Estimated by a model fitted to DFT

## baddeleyite-type hafnium dioxide, K_Hf-Mg_Hf
surrogate hybrid DFT (HSE06) results
pairing energy (K_Hf (q = -1) + Mg_Hf (q = 0) ⇌ (K_Hf–Mg_Hf) (q = -1), positive if bound): 1.77 eV

## monoclinic hafnium zirconate (HfZrO₄) (space group Pc), Ge_Zr-La_Hf, an ordered alloy
ML-predicted hybrid DFT (HSE06) results
pairing energy (Fermi energy at the conduction band edge, positive if bound): -0.02 eV

## diamond-cubic germanium, As_Ge-Liᵢ
estimated hybrid DFT (HSE06) results
pairing energy (neutral pair from neutral constituents, positive if bound): 0.05 eV

## monoclinic zirconium oxide, N_O-Crᵢ
estimated hybrid DFT (HSE06) results
pairing energy (neutral pair from neutral constituents, positive if bound): 3 eV

## wurtzite gallium(III) nitride (space group P6₃mc), O_N-Se_N
ML-hybrid DFT (HSE06) results
pairing energy (neutral pair from neutral constituents, positive if bound): -0.29 eV

## rutile germanium oxide (space group P4₂/mnm), Si_O-Liᵢ
ML-predicted hybrid DFT (HSE06) results
pairing energy (Fermi energy at the conduction band edge, positive if bound): 0.64 eV

## zinc blende SiGe, B_Si-La_Si, an ordered alloy
ML-predicted hybrid DFT (HSE06) results
pairing energy (B_Si (q = -1) + La_Si (q = +1) + h⁺ ⇌ (B_Si–La_Si) (q = +1), positive if bound): 0.72 eV

## α-Al2O3 (space group R-3c), Ge on Al's site next to interstitial Na
ML-hybrid DFT (HSE06) results
pairing energy (Fermi energy at the valence band edge, positive if bound): -0.36 eV

## 4H-carborundum (space group P6₃mc), Bi_Si-Ga_Si
surrogate hybrid DFT (HSE06) results
pairing energy (Fermi energy at the valence band edge, positive if bound): 0.25 eV

## zinc blende gallium(III) arsenide (space group F4̄3m), Ge_Ga-Mg_Ga
ML-estimated hybrid DFT (HSE06) results
pairing energy (neutral pair from neutral constituents, positive if bound): 1.64 eV

## Cu2O (space group Pn-3m), La on Cu's site next to Na on Cu's site
surrogate hybrid DFT (HSE06) results
pairing energy (neutral pair from neutral constituents, positive if bound): 0.18 eV

## molybdenite (molybdenum(IV) sulfide) (space group P6₃/mmc), Cu_Mo-Fᵢ
estimated hybrid DFT (HSE06) results
pairing energy (Cu_Mo (q = -1) + Fᵢ (q = -1) ⇌ (Cu_Mo–Fᵢ) (q = -2), positive if bound): 0.09 eV

## zinc blende gallium(III) phosphide (space group F4̄3m), Te_P-Mnᵢ
estimated hybrid DFT (HSE06) results
pairing energy (Te_P (q = +1) + Mnᵢ (q = 0) ⇌ (Te_P–Mnᵢ) (q = +1), positive if bound): 0.08 eV

## diamond cubic elemental silicon, Bi_Si-Cd_Si
ML-hybrid DFT (HSE06) results
pairing energy (Bi_Si (q = +1) + Cd_Si (q = -2) ⇌ (Bi_Si–Cd_Si) (q = -1), positive if bound): 1.2 eV

## alpha-beryllia, C_O-Zn_Be
ML-predicted hybrid DFT (HSE06) results
pairing energy (C_O (q = +2) + Zn_Be (q = 0) ⇌ (C_O–Zn_Be) (q = +2), positive if bound): 1.27 eV

## α-quartz SiO2 (space group P3221), vacancy of O next to interstitial Fe
ML-hybrid DFT (HSE06) results
pairing energy (neutral pair from neutral constituents, positive if bound): 0.63 eV